# Estimates from a network trained on simulations for possibly hypothetical materials

crystal & space group & functional & remark & result \\
\hline
La2CoAgAs2O2 & P-4m2 & ML-DFT (r2SCAN) & without LO-TO splitting & highest optical phonon frequency at Γ 424 cm⁻¹ \\
R-3 manganese titanate (01-12) on a P2/c scandium tantalate (110) substrate & - & ML-r2SCAN+rVV10 with HSE06 band edges & - & valence band lineup (film measured from the substrate) 1.87 eV \\